Surrogate-model predictions

Task: estimate the ML-predicted r2SCAN+rVV10 result for Pm-3m LaMg(110) on P63/mmc TiSe(10-10).
Answer: W_sep 1.57 J m-2

Task: estimate the ML-predicted r2SCAN+rVV10 result for orthorhombic YF₃(010) covered by cubic CuI(100).
Answer: W_sep 0.23 J m-2

Q: What does ML-predicted r2SCAN+rVV10 give for the Ag(001)/B-terminated W₂B(001) interface (remark: this method has passed no lab check, and failed one on pairs that react)?
A: The W_sep is 2.38 J m-2.

Task: estimate the ML-predicted r2SCAN+rVV10 result for trigonal Ti₃O(0001) covered by cubic LuS(100).
Answer: W_sep 2.33 J m-2

Task: estimate the ML-predicted r2SCAN+rVV10 result for trigonal SrMg₂Bi₂(101̄1) covered by tetragonal MoO₂(100) (remark: this method failed a lab check: work of separation).
Answer: W_sep 1.07 J m-2

Task: estimate the ML-predicted r2SCAN+rVV10 result for the CuAu(101)/Pd-terminated PdCoO₂(0001) interface (remark: this method has passed no lab check, and failed one on pairs that react).
Answer: W_sep 3.7 J m-2

Q: What does ML-predicted r2SCAN+rVV10 give for hexagonal ZrNi₃(101̄0) covered by orthorhombic V₃B₄(112)?
A: The W_sep is 4.48 J m-2.

Task: estimate the ML-predicted r2SCAN+rVV10 result for zircon-type CaCrO₄(110) covered by hexagonal Pd₂Si(101̄0) (remark: this method failed a lab check: work of separation).
Answer: W_sep 1.01 J m-2

Task: estimate the ML-predicted r2SCAN+rVV10 result for Fd-3m YPt2(110) on R-3m Sr3P2O8(01-12) (remark: this method failed a lab check: work of separation).
Answer: W_sep 1.41 J m-2

Q: What does ML-predicted r2SCAN+rVV10 give for α-MoB(001) covered by TaN(112̄0) [P6̄2m]?
A: The W_sep is 2.71 J m-2.

Task: estimate the ML-predicted r2SCAN+rVV10 result for hexagonal V₂AlC(0001) covered by TiSi₂(111) [Fddd].
Answer: W_sep 4.15 J m-2

Task: estimate the ML-predicted r2SCAN+rVV10 result for tetragonal Hf₅Te₄(110) covered by bcc Mo(111).
Answer: W_sep 2.18 J m-2

Task: estimate the ML-predicted r2SCAN+rVV10 result for NaCl-type NaH(100) covered by tetragonal FeNi(100) (remark: this method failed a lab check: work of separation).
Answer: W_sep 1.22 J m-2

Task: estimate the ML-predicted r2SCAN+rVV10 result for hexagonal NbN(101̄0) covered by orthorhombic NiSi(011).
Answer: W_sep 2.04 J m-2

Task: estimate the ML-predicted r2SCAN+rVV10 result for perovskite GdGaO₃(100) covered by cubic AlSb(110).
Answer: W_sep 0.92 J m-2

Task: estimate the ML-predicted r2SCAN+rVV10 result for hexagonal AlN(112̄0) covered by hexagonal LiPd(0001) (remark: this method failed a lab check: work of separation).
Answer: W_sep 1.64 J m-2

Task: estimate the ML-predicted r2SCAN+rVV10 result for Pd(001) on B-ended ScB2(0001) (aluminium diboride structure) (remark: this method has passed no lab check, and failed one on pairs that react).
Answer: W_sep 4.89 J m-2

Task: estimate the ML-predicted r2SCAN+rVV10 result for trigonal Ni₂In₃(011̄1) covered by TiSi₂(010) [Fddd].
Answer: W_sep 2.14 J m-2

Q: What does ML-predicted r2SCAN+rVV10 give for P63/mmc MnSb(10-10) on P-6m2 MoC(11-20)?
A: The W_sep is 2.44 J m-2.

Task: estimate the ML-predicted r2SCAN+rVV10 result for tetragonal Ta₂Ni(110) covered by face-centered cubic Ni(110).
Answer: W_sep 5.39 J m-2

Task: estimate the ML-predicted r2SCAN+rVV10 result for cubic Nb₃Pt(100) covered by orthorhombic ZrGe₂(021).
Answer: W_sep 3.32 J m-2

Q: What does ML-predicted r2SCAN+rVV10 give for monoclinic Ba₃P₁₄(010) covered by cubic Li₃Sb(100)?
A: The W_sep is 0.55 J m-2.

Task: estimate the ML-predicted r2SCAN+rVV10 result for Pnma Ni2Ge(101) on I4/m Nb5Se4(110).
Answer: W_sep 1.91 J m-2

Q: What does ML-predicted r2SCAN+rVV10 give for trigonal Mg₃Nb₆O₁₁(112̄0) covered by monoclinic Cu₂GeS₃(010)?
A: The W_sep is 1.51 J m-2.